Output of a DFT surrogate (not simulated directly).

We ran ML-r2SCAN+D3 on glassy Sb<sub>0.6</sub>As<sub>0.3</sub>Ge<sub>0.1</sub> (remark: a learned potential made the glass) and found that its form. energy is 0.0 eV atom⁻¹.
When amorphous As27Ga10Ge11Se52 is calculated with ML-r2SCAN+D3 (remark: a learned potential made the glass), the form. energy is -0.2 eV atom⁻¹.
When glassy Ge<sub>50</sub>Sb<sub>23</sub>Se<sub>17</sub>Te<sub>10</sub> is calculated with ML-r2SCAN+D3 (remark: a learned potential made the glass), the form. energy is 0.0 eV atom⁻¹.
We ran ML-r2SCAN+D3 on glassy As<sub>31</sub>Ge<sub>16</sub>Se<sub>40</sub>Te<sub>13</sub> (remark: a learned potential made the glass) and found that its form. energy is 0.0 eV atom⁻¹.
When amorphous Si82Sc18 oxynitride with 9% N is calculated with ML-r²SCAN (remark: a learned potential made the glass), the form. energy is -2.8 eV atom⁻¹.
When glassy Y<sub>0.49</sub>Al<sub>0.34</sub>La<sub>0.17</sub>O<sub>1.5</sub> is calculated with ML-r²SCAN (remark: a learned potential made the glass), the form. energy is -3.5 eV atom⁻¹.
We ran ML-r2SCAN+D3 on amorphous Ge25Ga11S64 (remark: a learned potential made the glass) and found that its form. energy is -0.4 eV atom⁻¹.
When amorphous La68Al25Sr7 oxynitride with 13% N is calculated with ML-r²SCAN (remark: a learned potential made the glass), the form. energy is -3.0 eV atom⁻¹.
When glassy Sb<sub>14</sub>Se<sub>63</sub>Si<sub>23</sub> is calculated with ML-r2SCAN+D3 (remark: a learned potential made the glass), the form. energy is -0.3 eV atom⁻¹.
When glassy Ga<sub>10</sub>S<sub>52</sub>Se<sub>31</sub>Si<sub>7</sub> is calculated with ML-r2SCAN+D3 (remark: a learned potential made the glass), the form. energy is -0.2 eV atom⁻¹.
We ran ML-r²SCAN on amorphous Al48Mg20Si20La12 oxide (remark: a learned potential made the glass) and found that its form. energy is -3.1 eV atom⁻¹.
We ran ML-r²SCAN on amorphous Sr42Al29Si29 oxide (remark: a learned potential made the glass) and found that its form. energy is -3.2 eV atom⁻¹.
We ran ML-r2SCAN+D3 on amorphous As64Ge9Te27 (remark: a learned potential made the glass) and found that its form. energy is 0.1 eV atom⁻¹.
We ran ML-r²SCAN on glassy Si<sub>0.72</sub>Y<sub>0.2</sub>Ta<sub>0.08</sub>O<sub>1.94</sub> (remark: a learned potential made the glass) and found that its form. energy is -3.1 eV atom⁻¹.
When amorphous Si78Mg13La9 oxynitride with 29% N is calculated with ML-r²SCAN (remark: a learned potential made the glass), the form. energy is -2.4 eV atom⁻¹.
When glassy As<sub>6</sub>Ge<sub>20</sub>Sb<sub>17</sub>Se<sub>28</sub>Te<sub>29</sub> is calculated with ML-r2SCAN+D3 (remark: a learned potential made the glass), the form. energy is -0.1 eV atom⁻¹.
When amorphous Si27S73 is calculated with ML-r2SCAN+D3 (remark: a learned potential made the glass), the form. energy is -0.5 eV atom⁻¹.
When amorphous Si88Ti12 oxide is calculated with ML-r²SCAN (remark: a learned potential made the glass), the form. energy is -2.9 eV atom⁻¹.
We ran ML-r2SCAN+D3 on glassy As<sub>36</sub>S<sub>12</sub>Sb<sub>16</sub>Se<sub>36</sub> (remark: a learned potential made the glass) and found that its form. energy is -0.1 eV atom⁻¹.
When glassy Ga<sub>6</sub>Mg<sub>5</sub>S<sub>89</sub> is calculated with ML-r2SCAN+D3 (remark: a learned potential made the glass), the form. energy is -0.1 eV atom⁻¹.
When glassy Ge<sub>20</sub>Sb<sub>8</sub>Te<sub>72</sub> is calculated with ML-r2SCAN+D3 (remark: a learned potential made the glass), the form. energy is 0.1 eV atom⁻¹.
When glassy Ge<sub>33</sub>Sb<sub>21</sub>Se<sub>46</sub> is calculated with ML-r2SCAN+D3 (remark: a learned potential made the glass), the form. energy is -0.1 eV atom⁻¹.
We ran ML-r²SCAN on amorphous As63Sc25Ba12 oxynitride with 23% N (remark: a learned potential made the glass) and found that its form. energy is -2.1 eV atom⁻¹.
We ran ML-r2SCAN+D3 on glassy Ge<sub>45</sub>Sb<sub>18</sub>Se<sub>16</sub>Te<sub>21</sub> (remark: a learned potential made the glass) and found that its form. energy is 0.0 eV atom⁻¹.
When glassy Si<sub>0.45</sub>Y<sub>0.39</sub>Mg<sub>0.16</sub>O<sub>1.645</sub> is calculated with ML-r²SCAN (remark: a learned potential made the glass), the form. energy is -3.3 eV atom⁻¹.
We ran ML-r²SCAN on glassy SiYTiO<sub>x</sub>N<sub>y</sub> (Si:Y:Ti = 69:19:12, O:N = 83:17) (remark: a learned potential made the glass) and found that its form. energy is -2.7 eV atom⁻¹.
We ran ML-r2SCAN+D3 on glassy As<sub>32</sub>Se<sub>28</sub>Te<sub>40</sub> (remark: a learned potential made the glass) and found that its form. energy is 0.1 eV atom⁻¹.
When amorphous Sb31Ge4Se49S16 is calculated with ML-r2SCAN+D3 (remark: a learned potential made the glass), the form. energy is -0.2 eV atom⁻¹.
We ran ML-r²SCAN on glassy Mg<sub>0.7</sub>Ga<sub>0.3</sub>O<sub>1.15</sub> (remark: a learned potential made the glass) and found that its form. energy is -2.6 eV atom⁻¹.
We ran ML-r2SCAN+D3 on glassy Ge<sub>41</sub>S<sub>9</sub>Sb<sub>18</sub>Se<sub>32</sub> (remark: a learned potential made the glass) and found that its form. energy is -0.1 eV atom⁻¹.
When glassy Ga<sub>5</sub>S<sub>15</sub>Sb<sub>6</sub>Se<sub>74</sub> is calculated with ML-r2SCAN+D3 (remark: a learned potential made the glass), the form. energy is 0.0 eV atom⁻¹.
When glassy SiMgSrO<sub>x</sub>N<sub>y</sub> (Si:Mg:Sr = 48:43:9, O:N = 81:19) is calculated with ML-r²SCAN (remark: a learned potential made the glass), the form. energy is -2.6 eV atom⁻¹.